Within ML-r²SCAN with hybrid band edges, a-Ga0.8Si0.2O1.16N0.29/ML MoTe2 (remark: a learned potential made the glass; this method failed a lab check) is found to have an electron barrier height of -0.06 eV.
a-Zr0.7Si0.3O1.71N0.19/ML MoTe2 was studied in ML-r²SCAN with hybrid band edges (remark: a learned potential made the glass; this method failed a lab check), where its electron barrier height equals 1.28 eV.
Within ML-r²SCAN with hybrid band edges, a-Ti0.9Sn0.1O1.9/InGaAs2 (remark: a learned potential made the glass; this method failed a lab check) is found to have an electron barrier height of 1.41 eV.
Within ML-r²SCAN with hybrid band edges, a-Pr0.9Hf0.1O0.94N0.4/4H-SiC (remark: a learned potential made the glass; this method failed a lab check; 4f levels left out) is found to have an electron barrier height of -0.41 eV.
a-Mg0.7Hf0.3O1.3/4H-SiC was studied in ML-r²SCAN with hybrid band edges (remark: a learned potential made the glass; this method failed a lab check), where its electron barrier height equals 0.35 eV.
Within ML-r²SCAN with hybrid band edges, amorphous Ti0.6Ga0.4O1.31P0.33 on GaN (remark: a learned potential made the glass; this method failed a lab check) is found to have an electron barrier height of 1.11 eV.
Within ML-r²SCAN with hybrid band edges, amorphous La0.9Mg0.1O1.45 on 4H-SiC (remark: a learned potential made the glass; this method failed a lab check) is found to have an electron barrier height of 0.14 eV.
a-Hf0.9Al0.1O1.95/4H-SiC was studied in ML-r²SCAN with hybrid band edges (remark: a learned potential made the glass; this method failed a lab check), where its electron barrier height equals 0.94 eV.